Estimates for ideal, clean interfaces

PrB$_6$(111)/Re(0001) by surrogate r2SCAN+rVV10 => work of separation per unit area 3.36 J m-2
ThN(100)/PrOI(001) by surrogate r2SCAN+rVV10 (remark: this method failed a lab check: work of separation) => work of separation per unit area 0.48 J m-2
Ba$_2$BiSbO$_6$(10-14)/ScNiBi(110) by surrogate r2SCAN+rVV10 => work of separation per unit area 2.02 J m-2
In(001)/RuAl$_2$(111) by surrogate r2SCAN+rVV10 (remark: this method failed a lab check: work of separation) => work of separation per unit area 1.83 J m-2
SrHg(110)/CdTe(110) by surrogate r2SCAN+rVV10 (remark: this method failed a lab check: work of separation) => work of separation per unit area 1.03 J m-2
Li(110)/Nb$_3$Au(111) by surrogate r2SCAN+rVV10 => work of separation per unit area 2.23 J m-2
PtS(101)/BiAlO$_3$(11-20) by surrogate r2SCAN+rVV10 => work of separation per unit area 0.91 J m-2
TiAlN$_2$(001) [rock salt (100)]/Ba$_2$NF(10-14) by surrogate r2SCAN+rVV10 (remark: this method failed a lab check: work of separation) => work of separation per unit area 1.61 J m-2
P63/mmc AuSn(0001) on R-3m B6P(10-11) by surrogate r2SCAN+rVV10 (remark: this method failed a lab check: work of separation) => work of separation per unit area 2.44 J m-2
Rh$_2$P(110)/CaCN$_2$(11-20) by surrogate r2SCAN+rVV10 (remark: this method failed a lab check: work of separation) => work of separation per unit area 0.86 J m-2
Cmcm YGe(111) on P-3m1 CaMg2N2(0001) by surrogate r2SCAN+rVV10 (remark: this method failed a lab check: work of separation) => work of separation per unit area 0.99 J m-2
NbSi$_2$(10-10)/Bi$_2$MgO$_6$(110) by surrogate r2SCAN+rVV10 (remark: this method failed a lab check: work of separation) => work of separation per unit area 5.69 J m-2
Pm-3m ZrRu(111) on I-42d MgSiAs2(100) by surrogate r2SCAN+rVV10 (remark: this method failed a lab check: work of separation) => work of separation per unit area 3.55 J m-2
ZrSi$_2$(001)/PbS(100) by surrogate r2SCAN+rVV10 (remark: this method failed a lab check: work of separation) => work of separation per unit area 1.09 J m-2
Cr$_5$B$_3$(001)/Cr$_3$C$_2$(001) by surrogate r2SCAN+rVV10 => work of separation per unit area 6.4 J m-2
Na(110)/TiSe$_2$(0001) by surrogate r2SCAN+rVV10 => work of separation per unit area 1.19 J m-2
P-421c Pd4Se(100) on Pm-3m HoMg(110) by surrogate r2SCAN+rVV10 => work of separation per unit area 4.04 J m-2
PbS(110)/LuNiSb(110) by surrogate r2SCAN+rVV10 => work of separation per unit area 2.13 J m-2
ZrTe$_5$(010)/TiSi$_2$(001) (Fddd) by surrogate r2SCAN+rVV10 => work of separation per unit area 0.86 J m-2
Ti$_2$GaC(0001)/MgCl$_2$(0001) by surrogate r2SCAN+rVV10 (remark: this method failed a lab check: work of separation) => work of separation per unit area 0.44 J m-2
NiSb(10-11)/TiSi$_2$(111) (Fddd) by surrogate r2SCAN+rVV10 => work of separation per unit area 2.6 J m-2
P6/mmm ZrB2(10-11) on F-43m InAs(110) by surrogate r2SCAN+rVV10 (remark: this method failed a lab check: work of separation) => work of separation per unit area 1.65 J m-2
Pd$_3$Sn(110)/Ca(100) by surrogate r2SCAN+rVV10 => work of separation per unit area 3.02 J m-2
Fm-3m Rh(111) on Pm-3m TlCl(100) by surrogate r2SCAN+rVV10 (remark: this method failed a lab check: work of separation) => work of separation per unit area 0.78 J m-2